Surrogate-model predictions

## SrS2 (100) deposited on Ca3WO6 (10-1)
ML-predicted r2SCAN+rVV10 results
work of separation: 1.2 J/m²